ML estimates for materials that may not exist

With ML-DFT (r2SCAN), we obtain for Nb5MoOs2(0001) surface (space group R-3m) a surface energy of 3.04 J/m².
Calculations on a dilute In impurity in Mn (manganese) (space group I-43m) with ML-DFT (r2SCAN) yield a heat of solution from its element of -0.15 eV.